Learned estimates of DFT results for materials that may not exist.

| Formula | Symmetry | System | Method | Remark | Donor level (+1/0) below Ec [eV] |
|---|---|---|---|---|---|
| Mg2Ta2O7 | C2/m | V on Mg's site | ML-HSE06 hybrid DFT | further charges may be stable | 2.0 |
| monoclinic Ga4GeO8 | C2/m | silicon atom occupying a gallium lattice site | ML-HSE06 hybrid DFT | further charges may be stable | 0.0 |